Output of a DFT surrogate for real and hypothetical materials (not calculations):

With ML-r2SCAN+rVV10, we obtain for Si and Te on each other's sites in Y8SiTe3S3 in R-3m (charge: 0) a defect formation energy E$_{form}$ of a closely spaced antisite pair of 0.36 eV. Calculations on the Mg_Mn + Mn_Mg antisite pair in Mn$_{3}$Mg$_{10}$ in P6$_{3}$/mmc (charge: 0) with ML-DFT (r2SCAN) yield a defect formation energy E$_{form}$ of a closely spaced antisite pair of 0.42 eV. Calculations on the Ga_As + As_Ga antisite pair in GaAs in P6$_{3}$mc (charge: 0) with ML-r2SCAN+rVV10 yield a defect formation energy E$_{form}$ of a closely spaced antisite pair of 2.17 eV. Calculations on the Bi_Ge + Ge_Bi antisite pair in RbBiGeO$_{4}$ in P2$_{1}$/m (charge: 0) with ML-DFT (r2SCAN) yield a defect formation energy E$_{form}$ of a closely spaced antisite pair of 1.98 eV. Calculations on the Ni_Rh + Rh_Ni antisite pair in Ba$_{3}$NiRhO$_{6}$ in R$\bar{3}$c (charge: 0) with ML-r2SCAN+U yield a defect formation energy E$_{form}$ of a closely spaced antisite pair of 1.13 eV. With ML-DFT (r2SCAN), we obtain for the Si_Ti + Ti_Si antisite pair in Ti$_{6}$Si$_{2}$B$_{9}$ in Cmmm (charge: 0) a defect formation energy E$_{form}$ of a closely spaced antisite pair of 3.77 eV. With ML-DFT (r2SCAN), we obtain for Co and Ru on each other's sites in WCoRuIr in Pmmm (charge: 0) a defect formation energy E$_{form}$ of a closely spaced antisite pair of 0.01 eV. With ML-r2SCAN+rVV10, we obtain for Cd and Mg on each other's sites in Cd3MgSe4 in P-43m (charge: 0) a defect formation energy E$_{form}$ of a closely spaced antisite pair of 0.01 eV. With ML-DFT (r2SCAN), we obtain for the Si_Sn + Sn_Si antisite pair in wadeite-type Rb$_{2}$SnSi$_{3}$O$_{9}$ (charge: 0) a defect formation energy E$_{form}$ of a closely spaced antisite pair of 2.62 eV. With ML-r2SCAN+rVV10, we obtain for the S_Se + Se_S antisite pair in ordered Y$_{3}$PSe$_{1.5}$S$_{0.5}$ in C2/m (charge: 0) a defect formation energy E$_{form}$ of a closely spaced antisite pair of 0.13 eV. Calculations on the Fe_Sn + Sn_Fe antisite pair in SnFe$_{3}$ in P$\bar{4}$m2 (charge: 0) with ML-DFT (r2SCAN) yield a defect formation energy E$_{form}$ of a closely spaced antisite pair of 1.14 eV. Calculations on Ca and Sr on each other's sites in SrCaPdO3 in C2/m (charge: 0) with ML-DFT (r2SCAN) yield a defect formation energy E$_{form}$ of a closely spaced antisite pair of 0.06 eV. Calculations on the H_Te + Te_H antisite pair in NdHTe$_{2}$ in Pnma (charge: 0) with ML-DFT (r2SCAN) yield a defect formation energy E$_{form}$ of a closely spaced antisite pair of 2.85 eV. With ML-r2SCAN+U, we obtain for the Sr_Al + Al_Sr antisite pair in Sr$_{2}$Al$_{2}$O$_{5}$ in Pnma (charge: 0) a defect formation energy E$_{form}$ of a closely spaced antisite pair of 3.40 eV. With ML-DFT (r2SCAN), we obtain for C and Mo on each other's sites in MoC2 in P321 (charge: 0) a defect formation energy E$_{form}$ of a closely spaced antisite pair of 9.69 eV. With ML-DFT (r2SCAN), we obtain for the Ge_Ir + Ir_Ge antisite pair in Ir$_{3}$Ge$_{7}$ in Im$\bar{3}$m (charge: 0) a defect formation energy E$_{form}$ of a closely spaced antisite pair of 3.21 eV. With ML-DFT (r2SCAN), we obtain for the Zn_Rh + Rh_Zn antisite pair in ZnRhCu in P$\bar{6}$2m (charge: 0) a defect formation energy E$_{form}$ of a closely spaced antisite pair of 0.39 eV. With ML-DFT (r2SCAN), we obtain for Sr and Ge on each other's sites in SrCa3Ge8O20 in C2/c (charge: 0) a defect formation energy E$_{form}$ of a closely spaced antisite pair of 4.80 eV. With ML-DFT (r2SCAN), we obtain for the Ga_Pd + Pd_Ga antisite pair in GaPd in P4/mmm (charge: 0) a defect formation energy E$_{form}$ of a closely spaced antisite pair of 1.35 eV. With ML-DFT (r2SCAN), we obtain for the Ga_Rh + Rh_Ga antisite pair in ordered RhIn$_{0.5}$Ga$_{0.5}$ in P4/mmm (charge: 0) a defect formation energy E$_{form}$ of a closely spaced antisite pair of 2.31 eV. Calculations on the Au_Cu + Cu_Au antisite pair in Cu$_{2}$AuAsTe$_{4}$ in I$\bar{4}$2m (charge: 0) with ML-DFT (r2SCAN) yield a defect formation energy E$_{form}$ of a closely spaced antisite pair of 0.14 eV. Calculations on the Rh_La + La_Rh antisite pair in La$_{4}$ZnCu$_{4}$Ni$_{3}$Ru$_{3}$Rh in I4/mmm (charge: 0) with ML-DFT (r2SCAN) yield a defect formation energy E$_{form}$ of a closely spaced antisite pair of 2.79 eV. With ML-r2SCAN+rVV10, we obtain for the Hg_Mg + Mg_Hg antisite pair in ordered Mg$_{0.5}$Hg$_{0.5}$Te in R3m (charge: 0) a defect formation energy E$_{form}$ of a closely spaced antisite pair of -0.04 eV. With ML-DFT (r2SCAN), we obtain for B and Cu on each other's sites in Li3CuB3O7 in P-1 (charge: 0) a defect formation energy E$_{form}$ of a closely spaced antisite pair of 2.82 eV. Calculations on the Hg_Cd + Cd_Hg antisite pair in Mg$_{11}$Cd$_{6}$Hg$_{2}$As$_{4}$Se$_{13}$ in Pm (charge: 0) with ML-DFT (r2SCAN) yield a defect formation energy E$_{form}$ of a closely spaced antisite pair of -0.16 eV. With ML-DFT (r2SCAN), we obtain for Mg and Si on each other's sites in Mg9Zn3Si4O4 in Imma (charge: 0) a defect formation energy E$_{form}$ of a closely spaced antisite pair of 3.08 eV. With ML-DFT (r2SCAN), we obtain for Rb and Sc on each other's sites in RbSc2F7 in Cmmm (charge: 0) a defect formation energy E$_{form}$ of a closely spaced antisite pair of 3.67 eV. With ML-r2SCAN+U, we obtain for the Mn_Zr + Zr_Mn antisite pair in CaMn$_{3}$Zr$_{4}$O$_{12}$ in Im$\bar{3}$ (charge: 0) a defect formation energy E$_{form}$ of a closely spaced antisite pair of 1.13 eV. Calculations on Ca and Pd on each other's sites in Ca2PdPt in P4/mmm (charge: 0) with ML-DFT (r2SCAN) yield a defect formation energy E$_{form}$ of a closely spaced antisite pair of 2.56 eV. Calculations on the Al_Ir + Ir_Al antisite pair in Sc$_{3}$Ir$_{2}$Al in P4/mmm (charge: 0) with ML-DFT (r2SCAN) yield a defect formation energy E$_{form}$ of a closely spaced antisite pair of 0.63 eV. Calculations on the In_W + W_In antisite pair in InWO$_{4}$ in C2/m (charge: 0) with ML-r2SCAN+U yield a defect formation energy E$_{form}$ of a closely spaced antisite pair of 1.69 eV. With ML-DFT (r2SCAN), we obtain for the Al_Sc + Sc_Al antisite pair in Sc$_{3}$AlC in Pm$\bar{3}$m (charge: 0) a defect formation energy E$_{form}$ of a closely spaced antisite pair of 4.53 eV.